Calculated results with some random noise added

[approximate HSE06] silicon, complex of substitutional Ga on the Si site and interstitial Ni at nearest-neighbour separation: transition level above valence band (0/-1) = 0.67 eV
[approximate HSE06] monoclinic HfO2, C_O substitution paired with a H atom at an interstitial site: (-1/-3) level measured from the valence band maximum = 5.13 eV
[approximate HSE06] bixbyite Y2O3, H at an interstitial site and N on the O sublattice side by side (remark: the host may rearrange around N_O–H_i(+5); N_O–H_i(+5) may not be converged): transition level above valence band (+5/+4) = 1.23 eV
[approximate HSE06] wurtzite AlN, O on the N sublattice directly beside substitutional Sc on the Al site: ε(+1/0) − E_V = 4.9 eV
[approximate HSE06] HfZrO4 (Pc), one C atom in place of a host O atom with a single H interstitial as its nearest neighbour, an ordered alloy: +5/+3 charge-state transition energy above the VBM = 2.81 eV
[approximate HSE06] 3C-SiC (F-43m), N on C's site next to P on Si's site: location of ε(+2/0) above the valence band edge = 2.52 eV
[approximate HSE06] C (Fd-3m), complex of S replacing a C atom and a vacant C site: position of the -1/-2 level above the VBM = 4.85 eV
[approximate HSE06] monoclinic ZrO2 (P21/c), Ga on the Zr site paired with an extra, interstitial F atom (remark: Ga_Zr–F_i(+1) can rearrange into a lower defect; a lower state of Ga_Zr–F_i(+1) may be missing): +1/0 charge-state transition energy above the VBM = 0.58 eV
[approximate HSE06] θ-Al2O3 (C2/m), Mg on Al's site next to interstitial H: 0/-2 ionization level above the VBM = 5.05 eV
[approximate HSE06] h-BN (P63/mmc), boron vacancy (remark: v_B can rearrange into a lower defect): location of ε(0/-1) above the valence band edge = 1.96 eV
[approximate HSE06] zircon-type HfSiO4, Si_Hf-Ti_Hf pair: thermodynamic charge transition level (0/-1) from the valence band = 3.7 eV
[approximate HSE06] zinc-blende SiGe, As_Si-As_Si complex, an ordered alloy (remark: As_Si–As_Si(+2) can rearrange into a lower defect; As_Si–As_Si can rearrange into a lower defect): +2/+1 charge-state transition energy above the VBM = 1.46 eV
[approximate HSE06] anatase TiO2, V_Ti defect adjacent to F occupying one O site (remark: the host may rearrange around F_O–v_Ti(+1)): E(+1/-3) − E_VBM = 2.48 eV
[approximate HSE06] zinc-blende ZnS, Al atom occupying a Zn site next to a H_i interstitial: location of ε(+2/0) above the valence band edge = 1.6 eV
[approximate HSE06] B1 MgO, Na_Mg-Sc_Mg pair (remark: at or just beyond a band edge in HSE06): transition level above valence band (0/-1) = 6.42 eV
[approximate HSE06] beta-Ga2O3, nearest-neighbour pair of C substituting for O and Ca occupying one Ga site (remark: the host may rearrange around C_O–Ca_Ga(+1)): ε(+1/0) referenced to the valence band edge = 3.13 eV
[approximate HSE06] zinc-blende InP (F-43m), phosphorus atom occupying an indium site: location of ε(+2/+1) above the valence band edge = 1.06 eV